Output of a DFT surrogate for known or invented materials.

Calculations on the (21-2) surface plane of Ti₄Al₇N₁₂ (space group P-1, no. 2) with ML-PBEsol yield a γ_surf of 1.52 J m-2. Calculations on the (001) surface plane of WRu₆Nb₂LuGd (space group P1, no. 1) with ML-r2SCAN yield a γ_surf of 2.10 J m-2. Calculations on the (10-11) surface plane of HgCd₈Mg₂Ge₂₈Te₂₈Se₁₁ (space group P3m1, no. 156) with ML-r2SCAN yield a γ_surf of 0.27 J m-2. Calculations on the (11-24) surface plane of Al₃Ta₄ (space group P6/mmm, no. 191) with ML-r2SCAN yield a γ_surf of 2.38 J m-2. With ML-r2SCAN, we obtain for the (0001) surface plane of AuZr₇C₄Bi₂H₄ (space group R-3m, no. 166) a γ_surf of 0.22 J m-2. Calculations on the (210) surface plane of Lu₂Ce₃Ge₅ (space group Pnma, no. 62) with ML-r2SCAN yield a γ_surf of 1.06 J m-2. With ML-r2SCAN, we obtain for the (01-15) surface plane of Sn₂CuLi₂ (space group R-3m, no. 166) a γ_surf of 0.55 J m-2. Calculations on the (011) surface of Mn(SeO3)2 (space group P21/c) with ML-r2SCAN yield a γ_surf of 0.73 J m-2. Calculations on the (112) surface plane of AuZrSb (space group P4/nmm, no. 129) with ML-r2SCAN yield a γ_surf of 0.80 J m-2. With ML-r2SCAN, we obtain for the (001) surface of V2FePt8 (space group C2/m) a γ_surf of 1.86 J m-2. With ML-r2SCAN+rVV10, we obtain for the (111) surface plane of HfK₂S₃ (space group C2/m, no. 12) a γ_surf of 0.50 J m-2. With ML-r2SCAN, we obtain for the (011) surface plane of In₃Mg₁₈TmNa₄S₂₆ (space group P2₁2₁2₁, no. 19) a γ_surf of 0.63 J m-2. Calculations on the (10-10) surface of Bi2OS (space group P63/mmc) with ML-r2SCAN+rVV10 yield a γ_surf of 0.35 J m-2. Calculations on the (001) surface plane of Cd₂K₂O₃ (space group Cmce, no. 64) with ML-r2SCAN yield a γ_surf of 0.56 J m-2. With ML-r2SCAN+rVV10, we obtain for the (301) surface of SrCu2GeSe4 (space group I-42m) a γ_surf of 0.54 J m-2. With ML-r2SCAN+U, we obtain for the (100) surface plane of BaB₂CoO₅ (space group Pnma, no. 62) a γ_surf of 0.70 J m-2.